Machine-learning estimates, not calculations

Compound  Space group  System  Functional  Result
h-BN  P63/mmc  Sb_B-V_B complex  ML-predicted HSE06  binding energy (positive if they attract) (Sb_B(0) + v_B(-3) → Sb_B–v_B(-3)) 2.22 eV
diamond cubic Si  Fd-3m  Sn on Si's site next to vanadium (V, which isn't a vacancy) on Si's site  ML-estimated hybrid DFT (HSE06)  complex binding energy for Sn(Si)× + vanadium(Si)× → (Sn(Si)-vanadium(Si))× (positive if bound) 0.2 eV